Estimated by a model fitted to DFT

{"compound": "monoclinic HfO2", "system": "complex of Be on the Hf sublattice and the Sc_Hf substitutional defect at nearest-neighbour separation", "method": "ML-estimated HSE06", "binding energy (attraction positive) for Be_Hf(-2) + Sc_Hf(-1) → Be_Hf–Sc_Hf(-3) [eV]": -0.24}
{"compound": "wurtzite GaN", "space_group": "P63mc", "system": "one Lu atom in place of a host Ga atom as a nearest neighbour of Ca on the Ga sublattice", "method": "ML-predicted HSE06", "binding energy (positive if they attract) (Ca_Ga(+1) + Lu_Ga(0) → Ca_Ga–Lu_Ga(+1)) [eV]": 0.08}
{"compound": "diamond cubic Si", "system": "complex of a Cl interstitial and a Co interstitial", "method": "ML-HSE06", "binding energy with pair and constituents neutral [eV]": 0.93}
{"compound": "4H-SiC", "system": "V_Si vacancy beside a Si_C substitution", "method": "estimated HSE06", "fixed-charge binding energy for Si_C(0) + v_Si(0) → Si_C–v_Si(0) [eV]": 2.62}
{"compound": "monoclinic ZrO2", "system": "Be atom occupying a Zr site paired with substitutional Ga on the Zr sublattice", "method": "ML-HSE06", "binding energy at E_F = mid-gap [eV]": 0.02}
{"compound": "quartz (SiO2)", "space_group": "P3221", "system": "interstitial C next to interstitial H", "method": "surrogate HSE06", "neutral binding energy [eV]": 3.37}
{"compound": "sapphire (Al2O3)", "system": "complex of the Al vacancy and a Cu atom at an interstitial site", "method": "ML-HSE06", "binding energy at E_F = the conduction band's bottom [eV]": 1.07}